Rough figures, taken from calculations and perturbed at random

approximate HSE06 predicts that Ge substituting for Si directly beside the N interstitial in silicon has a stabilization energy of the pair in Ge_Si(0) + N_i(+1) → Ge_Si–N_i(+1) of 0.58 eV.
approximate HSE06 predicts that F on the O sublattice as a nearest neighbour of a vacant O site in hexagonal La2O3 in P-3m1 has a binding energy (positive if they attract) (F_O(-1) + v_O(-2) → F_O–v_O(-3)) of 0.32 eV.
approximate HSE06 gives substitutional S on the O sublattice next to a F atom at an interstitial site in monoclinic HfO2 in P21/c (remark: S_O–F_i(+6) can rearrange into a lower defect; S_O–F_i(+6) may not be converged; S_O–F_i can rearrange into a lower defect; the host may rearrange around S_O(+6); S_O(+6) may not be converged; the host may rearrange around F_i(0); F_i can rearrange into a lower defect) a charge-conserving binding energy for S_O(+6) + F_i(0) → S_O–F_i(+6) of 2.24 eV.
approximate HSE06 predicts that the Zn_In-V_P complex in zinc-blende InP has a binding energy of the neutral pair of 2.2 eV.
approximate HSE06 predicts that a single Sr vacancy immediately neighbouring the V_Sr defect in tetragonal SrTiO3 (remark: sensitive to the host's soft mode; the perfect host can distort, which the reference lacks; v_Sr–v_Sr(-4) may not be converged) has a binding energy of the -4 complex of 0.1 eV.
approximate HSE06 predicts that one Si atom in place of a host Ge atom with In on the Ge sublattice as its nearest neighbour in diamond-cubic Ge in Fd-3m has an association energy for In_Ge(-1) + Si_Ge(0) → In_Ge–Si_Ge(-1) of 0.12 eV.
approximate HSE06 gives the Al-on-Si substitution as a nearest neighbour of the O monovacancy in zircon, ZrSiO4 a fixed-charge binding energy (q = -1) of -0.14 eV.
approximate HSE06 predicts that nitrogen at an oxygen site beside nitrogen at an oxygen site in orthorhombic Si2N2O has a pair binding energy at total charge -2 of -0.46 eV.
approximate HSE06 gives a single P atom replacing Te immediately neighbouring one N atom in place of a host Te atom in zinc-blende ZnTe (remark: the host may rearrange around N_Te–P_Te(+2)) a defect-pair binding energy for N_Te(-1) + P_Te(-1) + 4 h⁺ → N_Te–P_Te(+2) of 1.31 eV.
approximate HSE06 gives a C_N substitution next to C at a Si site in β-Si3N4 in P63/m a binding energy associated with C_N(+1) + C_Si(+1) → C_N–C_Si(+2) of 0.77 eV.
approximate HSE06 predicts that a complex of substitutional Zr on the Si site and one Sn atom in place of a host Si atom at nearest-neighbour separation in alpha-quartz SiO2 in P3221 has a charge-conserving binding energy for Sn_Si(0) + Zr_Si(0) + h⁺ → Sn_Si–Zr_Si(+1) of 0.14 eV.
approximate HSE06 gives W occupying one Hf site immediately neighbouring one Sc atom in place of a host Hf atom in HfZrO4 in Pc (an ordered alloy) a reaction energy gain for Sc_Hf(-1) + W_Hf(-1) → Sc_Hf–W_Hf(-2) of 0.03 eV.
approximate HSE06 gives one Mg atom in place of a host Si atom and a single Mg atom replacing Si side by side in 4H-SiC in P63mc (remark: Mg_Si–Mg_Si can rearrange into a lower defect) a pair binding energy (Mg_Si(-1) + Mg_Si(-1) → Mg_Si–Mg_Si(-2)) of -0.37 eV.
approximate HSE06 gives substitutional W on the In sublattice next to a missing Ga atom in InGaZnO4 in P2/m (an ordered alloy) (remark: W_In–v_Ga(0) can rearrange into a lower defect; W_In–v_Ga can rearrange into a lower defect; the host may rearrange around v_Ga(0); v_Ga can rearrange into a lower defect) a binding energy with pair and constituents neutral of 5.49 eV.
approximate HSE06 gives S on N's site next to Si on Ga's site in hexagonal GaN a binding energy, neutral complex from neutral partners of -1.05 eV.
approximate HSE06 predicts that substitutional N on the O site as a nearest neighbour of a single Ca atom replacing La in rhombohedral LaAlO3 (remark: Ca_La–N_O(+6) may not be converged) has a binding energy of the +6 complex of 1.78 eV.
approximate HSE06 gives a vacancy on the O sublattice as a nearest neighbour of one F atom in place of a host O atom in beta-Ga2O3 in C2/m a fixed-charge binding energy for F_O(+1) + v_O(+2) → F_O–v_O(+3) of -0.71 eV.
approximate HSE06 gives the first-neighbour pair formed by substitutional F on the O site and the N-on-O substitution in cubic Sc2O3 in Ia-3 a complex binding energy, F_O(+1) + N_O(0) → F_O–N_O(+1) of -0.12 eV.
approximate HSE06 predicts that a complex of La replacing an Al atom and the Al vacancy in α-Al2O3 (remark: La_Al–v_Al(+2) can rearrange into a lower defect; the host may rearrange around La_Al–v_Al(+2); La_Al–v_Al can rearrange into a lower defect; the host may rearrange around v_Al(+1); v_Al can rearrange into a lower defect) has a complex binding energy for total charge +2 of 1.41 eV.
approximate HSE06 gives substitutional phosphorus on the silicon sublattice next to yttrium in place of one hafnium atom in HfSiO4 in I41/amd an association energy for P_Si(-1) + Y_Hf(-1) → P_Si–Y_Hf(-2) of 0.01 eV.
approximate HSE06 predicts that the V_Sn-V_Sn pair in α-SnO in P4/nmm (remark: v_Sn–v_Sn(-4) may not be converged) has an energy released by the reaction v_Sn(-2) + v_Sn(-2) → v_Sn–v_Sn(-4) of -0.42 eV.
approximate HSE06 gives B at a site normally held by N directly beside Mg occupying one B site in h-BN in P63/mmc (remark: B_N(+1) may not be converged) a defect-pair binding energy for B_N(+1) + Mg_B(+1) → B_N–Mg_B(+2) of 6.81 eV.
approximate HSE06 predicts that the Si_In-V_In complex in cubic In2O3 has a neutral binding energy of 1.75 eV.
approximate HSE06 predicts that Si on Zr's site next to Si on Zr's site in monoclinic ZrO2 (remark: some electrons of Si_Zr–Si_Zr(-2) may be the host's own) has a defect-pair binding energy for Si_Zr(-1) + Si_Zr(-1) → Si_Zr–Si_Zr(-2) of 0.69 eV.